Rough figures, taken from calculations and perturbed at random

β-gallia, substitutional aluminum impurity at the gallium site complexed with interstitial oxygen (Al(Ga)–O(i)) by approximate DFT-HSE06 (remark: the host may rearrange around Al_Ga–O_i(+2)) → pairing energy (Fermi level at the host's own trapped hole's level, energy released on pairing) 0.01 eV
rutile germanium oxide (space group P42/mnm, No. 136), substitutional nitrogen impurity at the oxygen site complexed with a substitutional nitrogen impurity at the oxygen site (NO–NO) by approximate DFT-HSE06 → pairing energy (N(O)′ + N(O)′ -> (N(O)-N(O))′′, energy released on pairing) -0.05 eV
monoclinic hafnium dioxide, substitutional carbon impurity at the oxygen site complexed with a substitutional silicon impurity at the hafnium site (CO–SiHf) by approximate DFT-HSE06 → pairing energy (neutral pair from neutral constituents, energy released on pairing) 1.78 eV
diamond cubic Si (space group Fd-3m), Se on Si's site next to Zn on Si's site by approximate DFT-HSE06 → pairing energy (Se(Si)• + Zn(Si)′ -> (Se(Si)-Zn(Si))×, energy released on pairing) 2.42 eV